A fitted model's guesses:

Within ML-r²SCAN+rVV10 and r²SCAN, triclinic Na2BaGeTeS3 (P1) is found to have a largest thickness coupling k2 of 4.79 %. Within ML-r²SCAN+rVV10, HgPb2S2Cl2 (P-1) is found to have an isochoric specific heat at 298 K of 0.221 J/(g K). orthorhombic CoTaB3 (Cmcm) was studied in ML-DFT-r2SCAN, where its reflectance (550 nm) equals 54.4 %. PbSe3 (P21/m) was studied in ML-r²SCAN and r²SCAN+rVV10, where its reflectance below the gap equals 0.359. Within ML-DFT-r2SCAN, rhombohedral MgCu2O2 (R-3m) is found to have a vibrational free energy (200 K) of 42.0 meV/atom. BiTe2 (P42/mnm) was studied in ML-DFT-r2SCAN, where its net moment equals 0.000 μB/atom. Within ML-DFT-r2SCAN, Y12Al4NiPd (P-62m) is found to have an interband ε2 (5 eV) of 5.85. Within ML-DFT-r2SCAN, orthorhombic Mo2Sc6N9 (Imm2) is found to have a magnetisation of 0.008 T. Cs4BaTl2Cl12 (P63mc) was studied in ML-r²SCAN+rVV10, where its electron mass (along c) equals 0.87 m_e. Ba2ZnSi2OS6 (P21/c) was studied in ML-DFT-r2SCAN, where its vibrational free energy (1000 K) equals -328 meV/atom. CaGd2Po4 (P2/m) was studied in ML-r²SCAN+rVV10 shifted to the HSE06 gap, where its refractive index at long wavelengths equals 3.01. Within ML-DFT-r2SCAN, tetragonal Ga2Sc2Zn (P4/mbm) is found to have a resistivity times mean free path along worst axis of 22.6 ×10⁻¹⁶ Ω m². orthorhombic GaGd3O6 (Cmc2_1) was studied in ML-DFT-r2SCAN, where its distance to the next conduction band of its spin equals 0.44 eV. monoclinic HgB14Sb2Se5S4 (P2_1) was studied in ML-r²SCAN with spin–orbit coupling, where its conduction spin splitting coefficient α equals 0.1037 eV Å. A Mg-on-In substitution in rhombohedral InBiSe3 (R3m) was studied in ML-r²SCAN+rVV10 with HSE06 band edges (remark: further charges may be stable), where its transition level below conduction band (0/-1) equals 1.21 eV. BaGaAgTe2Se (Cmcm) (at 300 K) was studied in ML-r²SCAN+rVV10, where its isochoric heat capacity equals 1.34 MJ/(m³ K).